Estimated by a model fitted to DFT

Crystal, Space group, Case, Functional, Result
SiC, F-43m, "mobile interstitial P in the +1 charge state, 3C", ML-HSE06, energy barrier for diffusion (excluding formation) 1.96 eV
GaN, P63mc, "migration of interstitial Co, wurtzite, charge +3", ML-predicted r2SCAN, migration barrier 1.98 eV